Approximate values from a learned model for possibly hypothetical materials (not calculations):

full-Heusler Co2MnAs by ML-r²SCAN => ε2^inter(5 eV) 8.6